Crystal & Space group & Functional & Remark & Result \\
\hline
ordered In0.75Al0.25P & P-43m & ML-DFT (r2SCAN) & - & mass density 4.24 g cm⁻³ \\
GeSi31O64 & C2 & ML-DFT (r2SCAN) & - & zone-center wavenumber ν_LO of the highest longitudinal mode 1338 cm⁻¹ \\
Tl3BiI4Br2 & C2 & ML-r2SCAN shifted to the HSE06 gap + spin-orbit coupling & - & static index of refraction (electronic only) 2.51 \\
La2Ag2Se2TeS & P4mm & ML-DFT (r2SCAN) & - & elastic stiffness C11 99 GPa \\
RbTlBeCl4 & C2/m & ML-r2SCAN+rVV10 shifted to the HSE06 gap & - & Δn(589 nm) 0.041 \\
Ga2O3-doped SiO2 glass (23.5 mol% Ga2O3) & - & ML-r2SCAN+rVV10 & a learned potential made the glass & average cation coordination number 4.06 \\
ZnCuIr3 & Pmn21 & ML-DFT (r2SCAN) & - & Debye temperature 346 K \\
AuAsP2O8 & C2/m & ML-DFT (r2SCAN) & - & vibrational frequency with the highest IR intensity 946 cm⁻¹ \\
CdAl2SnSb4 & I-4 & ML-hybrid DFT (HSE06) & - & estimated smallest direct gap 0.95 eV \\
La3LuAg2H2O8 & C2 & ML-DFT (r2SCAN) & - & F_vib including zero-point energy at 50 K 78.0 meV atom⁻¹ \\
Hf2Al3 & Fdd2 & ML-DFT (r2SCAN) & - & ε_2 at 0.75 eV excluding the intraband (Drude) term 34.1 \\
Mg3Ru4V4 & I-43m & ML-DFT (r2SCAN) & - & wavelength of the dip in reflectivity 514 nm \\